Machine-learning estimates, not calculations

With ML-predicted r2SCAN+rVV10, we obtain for trigonal Co2AlSi2 (0001) grown on hexagonal WSe2 (0001) (remark: this method failed a lab check: work of separation) an ideal work of separation (W_sep) of 0.35 J/m2.
Calculations on tetragonal Sn (110) grown on tetragonal CaCrO4 (110) with ML-predicted r2SCAN+rVV10 (remark: this method failed a lab check: work of separation) yield an ideal work of separation (W_sep) of 0.45 J/m2.
With ML-predicted r2SCAN+rVV10, we obtain for Cd(0001) on La-ended La2SiO5(010) (X1 oxyorthosilicate structure) (remark: this method failed a lab check: a work of adhesion's change between two substrates) a separation work of 0.59 J/m2.
With ML-predicted r2SCAN+rVV10, we obtain for cubic LiTl (100) grown on tetragonal NbGa3 (001) an ideal work of separation (W_sep) of 1.67 J/m2.
Calculations on P4/mmm FeNi(001) on Fm-3m Ca(111) with ML-predicted r2SCAN+rVV10 yield an ideal work of separation (W_sep) of 2.29 J/m2.
With ML-predicted r2SCAN+rVV10, we obtain for La (001) bonded to olivine-structured BeAl2O4 (101) (remark: this method failed a lab check: a work of adhesion's change between two substrates) a separation work of 1.78 J/m2.
Calculations on P63/mmc Mg(10-11) on I4/mmm MoSi2(101) with ML-predicted r2SCAN+rVV10 yield an ideal work of separation (W_sep) of 2.31 J/m2.
Calculations on orthorhombic CuTe (001) grown on rhombohedral MgCN2 (11-20) with ML-predicted r2SCAN+rVV10 (remark: this method failed a lab check: work of separation) yield an ideal work of separation (W_sep) of 0.27 J/m2.
With ML-predicted r2SCAN+rVV10, we obtain for Fe(110) on Si3N4(10−10) (β-silicon nitride structure) (remark: this method failed its lab check) a separation work of 3.14 J/m2.
Calculations on orthorhombic IrGe (011) grown on rhombohedral SnSb2Te4 (0001) with ML-predicted r2SCAN+rVV10 (remark: this method failed a lab check: work of separation) yield an ideal work of separation (W_sep) of 0.75 J/m2.
With ML-predicted r2SCAN+rVV10, we obtain for orthorhombic Co2Si (101) grown on tetragonal MnAl (001) an ideal work of separation (W_sep) of 4.38 J/m2.
With ML-predicted r2SCAN+rVV10, we obtain for cubic Pt (110) grown on cubic ZrW2 (110) an ideal work of separation (W_sep) of 7.05 J/m2.
Calculations on Pm-3m NbIr3(110) on P6/mmm ThNi2(10-11) with ML-predicted r2SCAN+rVV10 yield an ideal work of separation (W_sep) of 4.86 J/m2.
With ML-predicted r2SCAN+rVV10, we obtain for W(110) on BaSO4(100) (baryte structure) (remark: this method failed a lab check: a work of adhesion's change between two substrates) a separation work of 0.74 J/m2.
With ML-predicted r2SCAN+rVV10, we obtain for tetragonal FePt (100) grown on cubic Li (110) an ideal work of separation (W_sep) of 3.37 J/m2.
With ML-predicted r2SCAN+rVV10, we obtain for cubic HoTl (110) grown on cubic Ag (111) an ideal work of separation (W_sep) of 1.96 J/m2.
With ML-predicted r2SCAN+rVV10, we obtain for Pnma Sr2Ge(001) on I-42d MgGeP2(110) an ideal work of separation (W_sep) of 1.25 J/m2.
Calculations on cubic Mo3Ga (100) grown on tetragonal HfO2 (001) with ML-predicted r2SCAN+rVV10 (remark: this method failed a lab check: work of separation) yield an ideal work of separation (W_sep) of 1.85 J/m2.
With ML-predicted r2SCAN+rVV10, we obtain for cubic LaMg3 (100) grown on tetragonal TiAlN2 (110) [rock salt (100)] an ideal work of separation (W_sep) of 1.02 J/m2.
Calculations on Ca (001) bonded to N-ended δ-MoN-structured MoN (11−20) with ML-predicted r2SCAN+rVV10 (remark: this method has passed no lab check, and failed one on pairs that react) yield a separation work of 2.42 J/m2.
With ML-predicted r2SCAN+rVV10, we obtain for Hf(0001) on MoN(10−11) (δ-MoN structure) (remark: this method has passed no lab check, and failed one on pairs that react) a separation work of 4.68 J/m2.
Calculations on cubic TbMg (110) grown on tetragonal ZnGa2Se4 (100) with ML-predicted r2SCAN+rVV10 (remark: this method failed a lab check: work of separation) yield an ideal work of separation (W_sep) of 1.74 J/m2.
With ML-predicted r2SCAN+rVV10, we obtain for Pnnm InS(010) on F-43m AlP(111)A an ideal work of separation (W_sep) of 1.51 J/m2.
Calculations on cubic MgS (100) grown on monoclinic YNbO4 (010) with ML-predicted r2SCAN+rVV10 yield an ideal work of separation (W_sep) of 1.25 J/m2.